Estimates for ideal, clean interfaces

Compound & Theory & Remark & Work of separation [J/m²] \\
\hline
R3m NiS(11-20) on R-3m As(0001) & surrogate r2SCAN+rVV10 & - & 0.4 \\
MoS₂(0001) (P6₃/mmc)/CuRhO₂(101̄4) (R3̄m) stack & surrogate r2SCAN+rVV10 & - & 0.4 \\
Cd(0001) on HfN(001) (rock salt structure) & surrogate r2SCAN+rVV10 & this method has passed no lab check, and failed one on pairs that react & 1.6 \\
Al(111) (Fm3̄m)/InAs(111)A (F4̄3m) stack & surrogate r2SCAN+rVV10 & this method failed a lab check: work of separation & 1.1 \\
Fd-3m LiGa(100) on Fm-3m CaO(100) & surrogate r2SCAN+rVV10 & this method failed a lab check: work of separation & 0.8 \\
MgB₂(101̄0) (P6/mmm)/Ga₂AsP(100) (P4̄m2) [zincblende (110)] stack & surrogate r2SCAN+rVV10 & this method failed a lab check: work of separation & 2.4 \\
PrCd(110) (Pm3̄m)/LaRu₂(110) (Fd3̄m) stack & surrogate r2SCAN+rVV10 & - & 3.2 \\
Fd-3m LuIr2(111) on P63/mmc Re(0001) & surrogate r2SCAN+rVV10 & - & 5.6 \\
Tc(101̄0) (P6₃/mmc)/Ti(101̄1) (P6₃/mmc) stack & surrogate r2SCAN+rVV10 & - & 5.3 \\
ZrCoBi(110) (F4̄3m)/KPrS₂(101̄4) (R3̄m) stack & surrogate r2SCAN+rVV10 & - & 0.9 \\
Zr(0001) (P6₃/mmc)/Ni₃Se₂(101̄1) (R32) stack & surrogate r2SCAN+rVV10 & - & 3.1 \\
BaZrO₃(110) (Pm3̄m)/Ca₂Ta₂O₇(110) (Fd3̄m) stack & surrogate r2SCAN+rVV10 & - & 1.4 \\